Machine-learning estimates, not calculations

* zinc-blende SiGe (space group F-43m), Cr on Ge's site next to P on Si's site, an ordered alloy: ML-HSE06 pair binding energy at total charge +1 0.42 eV